ML estimates (not calculations):

Zr2Si on Ga2AsSb(001) by ML-r2SCAN with HSE06 band edges (remark: this method failed a lab check) => Schottky barrier Φ_n 0.1 eV
trigonal CaIr2P2 (0001) covered by rhombohedral Ga2O3 (0001) by ML-r2SCAN+rVV10 (remark: this method failed a lab check) => work of interfacial separation 1.8 J/m^2
SrZn3Al2 (Pnma) by ML-r²SCAN => plasma frequency 3.4 eV
Te2SeO7 (Pmn2_1), evaluated at temperature T = 300 K by ML-r2SCAN+rVV10 => κ_L (isotopically pure) 1.7 W/mK
SrAl2F8 (Cmmm) by ML-r²SCAN => formation energy from the elements -3.9 eV atom⁻¹
ZnWO4 (C2/m) by ML-r2SCANh (remark: without LO-TO splitting) => highest-frequency Γ mode without LO–TO splitting 1009 1/cm
ZrSiO4 (I41/a), La on Zr's site by ML-r2SCAN with HSE06 band edges (remark: further charges may be stable) => charge-state transition level (-/0) referenced to the VBM 0.8 eV
glassy Ga56Se20S24 by an ML model of a learned potential => mass density 4.2 g/cm^3
Rb3Ba6TlSn2Cl20 (I4/mcm) by ML-r2SCAN+rVV10 => formation energy from the elements -2.4 eV atom⁻¹
KLuO2 (R-3m), Ca on Lu's site by ML-HSE (remark: further charges may be stable) => charge-state transition level (-/0) referenced to the VBM 0.6 eV
interface between Hf0.7Al0.3O1.85 and InSb by ML-r2SCAN with hybrid band edges (remark: a learned potential made the glass; this method failed a lab check) => conduction-band offset ΔE_c (Hf0.7Al0.3O1.85 minus InSb) 3.4 eV
orthorhombic Gd3NbO7 (100)/cubic Y2O3 (110) by ML-r2SCAN+rVV10 with HSE06 band edges (remark: 4f levels left out) => hole barrier from Gd3NbO7 into Y2O3 0.3 eV